ML estimates for known or invented materials (not simulated directly)

At the ML-r²SCAN, from the Fermi surface level, CoY$_4$Si$_3$ in Pmm2 shows an average unscreened plasma frequency of 2.0 eV. At the ML-DFT (r2SCAN) level, In$_4$Al$_4$Nb$_5$Mn$_5$La$_2$ in P4/mmm shows an ω$_p$ of 2.3 eV. At the ML-DFT (r2SCAN) level, Rh$_8$CuCo$_8$InSc$_6$ in I$\bar{4}$m2 shows an ω$_p$ of 3.2 eV. According to ML-DFT (r2SCAN), CuCoSc$_2$ in Cm has an ω$_p$ of 2.8 eV. According to ML-DFT (r2SCAN), Au$_2$Bi$_2$P in P4/mbm has an ω$_p$ of 5.5 eV. According to ML-DFT (r2SCAN), In$_4$Pd$_2$MgCa in Amm2 has an ω$_p$ of 5.0 eV. According to ML-DFT (r2SCAN), InZn$_8$Ni$_4$ in I4/mmm has an ω$_p$ of 5.4 eV. According to ML-DFT (r2SCAN), AlGe in Pmma has an ω$_p$ of 5.5 eV. According to ML-DFT (r2SCAN), Pd$_2$LaGeP in I4mm has an ω$_p$ of 4.7 eV. At the ML-DFT (r2SCAN) level, YPd4IrTe2 in R-3m shows an ω$_p$ of 3.4 eV. At the ML-DFT (r2SCAN) level, Sc6CoAg5 in Cmmm shows an ω$_p$ of 3.9 eV. According to ML-DFT (r2SCAN), Ni$_2$Zr$_5$LaSb$_3$ in P3m1 has an ω$_p$ of 2.2 eV. At the ML-DFT (r2SCAN) level, Sr2NiRh4Sb3 in P-4m2 shows an ω$_p$ of 2.7 eV. At the ML-DFT (r2SCAN) level, PtIrRhTi in Pmmm shows an ω$_p$ of 5.5 eV. According to ML-DFT (r2SCAN), NiCoSi$_2$ in R3 has an ω$_p$ of 2.3 eV. At the ML-DFT (r2SCAN) level, Al$_4$TaHf$_5$ in P4/mmm shows an ω$_p$ of 3.6 eV. At the ML-DFT (r2SCAN) level, Au$_2$Rh$_9$Ru$_7$Ti$_6$Y$_3$ in I4/mmm shows an ω$_p$ of 3.5 eV. According to ML-DFT (r2SCAN), ScHf3Co4Sb4 in P-43m has an ω$_p$ of 2.4 eV. According to ML-DFT (r2SCAN), TcMnY$_4$AsSe$_6$ in Cmc2$_1$ has an ω$_p$ of 1.0 eV. At the ML-DFT (r2SCAN) level, Sn$_2$CaBaSb$_4$ in P2$_1$/m shows an ω$_p$ of 1.6 eV. According to ML-DFT (r2SCAN), Os$_8$NbTa in Amm2 has an ω$_p$ of 5.3 eV. At the ML-DFT (r2SCAN) level, RbCu4S3 in P4/mmm shows an ω$_p$ of 2.1 eV. According to ML-DFT (r2SCAN), TiIn3Ga2Pt3Au9 in Cm has an ω$_p$ of 4.0 eV. At the ML-DFT (r2SCAN) level, YCu4Zn in F-43m shows an ω$_p$ of 4.7 eV.